# Values estimated by a neural network for materials that may not exist (not calculations)

- trigonal Li<sub>9</sub>Ho<sub>3</sub>Be<sub>2</sub>P<sub>6</sub>S<sub>28</sub> (P3, #143), (10-11)-oriented surface, from the bulk band edges: ML-r²SCAN (remark: 4f levels left out) ionization potential (IP) 6.14 eV
- monoclinic C<sub>13</sub>H<sub>11</sub>N<sub>3</sub>O<sub>7</sub> (P2<sub>1</sub>, #4): ML-r2SCAN and r2SCAN+rVV10 static dielectric constant κ 4.39
- monoclinic NiWSi<sub>2</sub> (P2/m, #10): ML-r²SCAN estimated electronic band gap 0.00 eV
- tetragonal AlTaO<sub>4</sub> (aluminum orthotantalate) (I4<sub>1</sub>md, #109): ML-r²SCAN (remark: without LO-TO splitting) highest optical phonon frequency at Γ 885 cm^-1
- HfSi2 on GaN(000-1): ML-r²SCAN γ<sub>int</sub> 0.18 J/m²
- Ba2InGaSbPS8 (P21/m): ML-r2SCAN+rVV10 estimated electronic band gap 2.13 eV
- monoclinic In<sub>7</sub>Sn<sub>4</sub>Bi (C2/m, #12), (310)-oriented surface: ML-r2SCAN+rVV10 work function 4.09 eV
- orthorhombic Ti<sub>2</sub>ReSi (Ama2, #40), (100)-oriented surface: ML-r²SCAN work function 3.68 eV
- triclinic Ca<sub>2</sub>Be<sub>3</sub>NCl<sub>7</sub> (P-1, #2): ML-r2SCAN+rVV10 bulk elastic modulus 31.5 GPa
- Ag<sub>2</sub>BaS<sub>2</sub> (0001) [P-3m1] with a Nb<sub>5</sub>Te<sub>4</sub> (110) [I4/m] overlayer: ML-r2SCAN+rVV10 (remark: this method failed a lab check) interfacial work of separation 0.73 J/m²
- non-crystalline Bi<sub>0.63</sub>Ti<sub>0.37</sub>O<sub>1.69</sub>: ML-r2SCAN+rVV10 (remark: a learned potential made the glass) elastic modulus 65 GPa
- amorphous ZrO<sub>2</sub>/NiPb interface, interfacial oxygen 4.5 nm⁻²: ML-r²SCAN (remark: a learned potential made the glass) unrelaxed work of adhesion 1.68 J/m²